Machine-learning estimates for materials that may not exist

| formula | theory | γ_int [J m-2] |
|---|---|---|
| Ru2Si on InAlP2(001) | ML-DFT (r2SCAN) | 0.73 |
| Y3Si5 deposited on ZnO(000-1) | ML-DFT (r2SCAN) | -4.40 |
| RuGa on diamond(001) | ML-DFT (r2SCAN) | 3.90 |
| Ti2Cu3 on Ga2AsSb(110) | ML-DFT (r2SCAN) | 0.00 |